Estimates for ideal, clean interfaces

| Crystal | Functional | Remark | Work of separation [J/m²] |
|---|---|---|---|
| P-43m Cu3TaTe4(100) on Pm-3m CsBr(100) | ML-estimated r2SCAN+rVV10 | - | 0.4 |
| Re(0001) on top of Sr2TiO4(001) | ML-estimated r2SCAN+rVV10 | this method failed a lab check: a work of adhesion's change between two substrates | 1.1 |
| NbP(001) (I41md) on top of Co2MnGe(110) (Fm-3m) | ML-estimated r2SCAN+rVV10 | - | 4.3 |
| Ru2Si(001) (Pnma) on top of BaMoO3(100) (Pm-3m) | ML-estimated r2SCAN+rVV10 | - | 2.2 |